Machine-learning estimates, not calculations

HfZrO4 [Pc], As on O's site next to Zn on Hf's site, an ordered alloy | surrogate HSE06 (remark: shallow levels aren't counted) | trap depth E<sub>c</sub> − E<sub>t</sub> (5+/6+) 5.55 eV
diamond-cubic Ge [Fd-3m], Mn<sub>i</sub>-V<sub>Ge</sub> pair | ML-predicted HSE06 | E<sub>bind</sub> (energy cost of separating the pair) for V<sub>Ge</sub>[2−] + Mn<sub>i</sub>[+] ⇌ (V<sub>Ge</sub>–Mn<sub>i</sub>)[−] 2.66 eV
cubic Y2O3 [Ia-3], As on Y's site next to Hf on Y's site | ML-predicted HSE06 | E<sub>bind</sub> (energy cost of separating the pair) for E<sub>F</sub> at the CBM 0.75 eV
zinc-blende AlAs, interstitial Mo diffusion, +4 charge state | ML-estimated HSE06 | migration barrier 1.99 eV
hexagonal BN, Si<sub>B</sub>-In<sub>B</sub> pair | surrogate HSE06 | E<sub>bind</sub> (energy cost of separating the pair) for E<sub>F</sub> at the CBM 0.38 eV
wurtzite AlN [P63mc], Cl on N's site next to a vacancy of Al | estimated HSE06 (remark: shallow levels aren't counted) | trap level E<sub>t</sub> − E<sub>v</sub> (2−/−) 5.46 eV
diamond cubic Si, Fe<sub>i</sub>-Cu<sub>i</sub> pair | ML-HSE06 | E<sub>bind</sub> (energy cost of separating the pair) for Cu<sub>i</sub>[+] + Fe<sub>i</sub>[0] ⇌ (Cu<sub>i</sub>–Fe<sub>i</sub>)[+] 0.31 eV
wurtzite ZnO [P63mc], Ta on Zn's site next to interstitial Li | ML-HSE06 (remark: shallow levels aren't counted) | trap level E<sub>t</sub> − E<sub>v</sub> (2+/3+) 1.72 eV
α-Al2O3 [R-3c], Li on Al's site next to interstitial O | ML-predicted HSE06 | E<sub>bind</sub> (energy cost of separating the pair) for Li<sub>Al</sub>[−] + O<sub>i</sub>[0] ⇌ (Li<sub>Al</sub>–O<sub>i</sub>)[−] 1.61 eV
α-quartz SiO2 [P3221], interstitial Li next to interstitial Na | estimated HSE06 | E<sub>bind</sub> (energy cost of separating the pair) for neutral pair from neutral constituents 3.48 eV
2H-WSe<sub>2</sub> [P6<sub>3</sub>/mmc], Zn<sub>W</sub>-Re<sub>W</sub> pair | ML-estimated HSE06 | E<sub>bind</sub> (energy cost of separating the pair) for E<sub>F</sub> at midgap 0.95 eV
β-Si<sub>3</sub>N<sub>4</sub>, Mn<sub>i</sub>-Fe<sub>i</sub> pair | ML-predicted HSE06 (remark: shallow levels aren't counted) | trap level E<sub>t</sub> − E<sub>v</sub> (0/+) 3.28 eV
Si2N2O [Cmc21], Ti on Si's site next to interstitial H | ML-HSE06 | E<sub>bind</sub> (energy cost of separating the pair) for Ti<sub>Si</sub>[0] + H<sub>i</sub>[−] ⇌ (Ti<sub>Si</sub>–H<sub>i</sub>)[−] 1.12 eV
4H-SiC, Te<sub>C</sub>-As<sub>Si</sub> pair | ML-estimated HSE06 (remark: shallow levels aren't counted) | trap level E<sub>t</sub> − E<sub>v</sub> (+/3+) 1.55 eV
monoclinic HfO<sub>2</sub>, Cu<sub>i</sub>-B<sub>Hf</sub> pair | estimated HSE06 | E<sub>bind</sub> (energy cost of separating the pair) for B<sub>Hf</sub>[2−] + Cu<sub>i</sub>[−] ⇌ (B<sub>Hf</sub>–Cu<sub>i</sub>)[3−] 1.6 eV
rhombohedral YOF, interstitial As diffusion, +3 charge state | ML-estimated r2SCAN | migration barrier 1.89 eV
beta-Ga<sub>2</sub>O<sub>3</sub> [C2/m], complex of the vanadium interstitial and the Na interstitial | estimated HSE06 (remark: shallow levels aren't counted) | trap level E<sub>t</sub> − E<sub>v</sub> (2+/3+) 2.8 eV
zircon-type ZrSiO<sub>4</sub>, interstitial Br diffusion, +1 charge state | ML-r2SCAN | migration barrier 0.31 eV
wurtzite BeO [P63mc], Ag on Be's site next to Te on O's site | ML-estimated HSE06 | E<sub>bind</sub> (energy cost of separating the pair) for Ag<sub>Be</sub>[−] + Te<sub>O</sub>[2−] ⇌ (Ag<sub>Be</sub>–Te<sub>O</sub>)[3−] 0.7 eV
rhombohedral LiTaO<sub>3</sub>, interstitial Bi diffusion, +1 charge state | surrogate r2SCAN | migration barrier 1.49 eV
orthorhombic YF<sub>3</sub>, interstitial Co diffusion, neutral | surrogate r2SCAN | migration barrier 0.8 eV
wurtzite GaN [P63mc], interstitial F next to interstitial vanadium (V, which isn't a vacancy) | surrogate HSE06 | E<sub>bind</sub> (energy cost of separating the pair) for F<sub>i</sub>[−] + vanadium<sub>i</sub>[+] ⇌ (F<sub>i</sub>–vanadium<sub>i</sub>)[0] 1.07 eV
monoclinic ZrO2 [P21/c], Sr on Zr's site next to interstitial C | ML-estimated HSE06 | E<sub>bind</sub> (energy cost of separating the pair) for Sr<sub>Zr</sub>[2−] + C<sub>i</sub>[4+] ⇌ (Sr<sub>Zr</sub>–C<sub>i</sub>)[2+] 2.21 eV
indium gallium zinc oxide (InGaZnO<sub>4</sub>) [P2/m], O<sub>i</sub>-V<sub>Zn</sub> pair, ordered alloy phase | surrogate HSE06 | E<sub>bind</sub> (energy cost of separating the pair) for V<sub>Zn</sub>[+] + O<sub>i</sub>[+] ⇌ (V<sub>Zn</sub>–O<sub>i</sub>)[2+] 1.61 eV